ML estimates for possibly hypothetical materials.

lutetium orthoaluminate (P2<sub>1</sub>/m), at T = 300 K; ML-r2SCAN meta-GGA; isotopically pure lattice thermal conductivity 15.7 W/(m K)
Tl<sub>2</sub>Ag<sub>2</sub>HgZn<sub>3</sub>As<sub>4</sub>Se<sub>12</sub> (C2), temperature: 300; ML-r2SCAN meta-GGA; direction-averaged phonon thermal conductivity of the isotopically pure crystal at room temperature from the Boltzmann transport equation with r2SCAN 0.269 W/(m K)
BeCr<sub>2</sub>S<sub>4</sub> (Fd-3m), at T = 300 K; ML-r2SCAN meta-GGA; isotopically pure lattice thermal conductivity 29.9 W/(m K)
CsHgH<sub>3</sub> (P6<sub>3</sub>/mmc); ML-r2SCAN meta-GGA; direction-averaged phonon thermal conductivity of the isotopically pure crystal at room temperature from the Boltzmann transport equation with r2SCAN 1.39 W/(m K)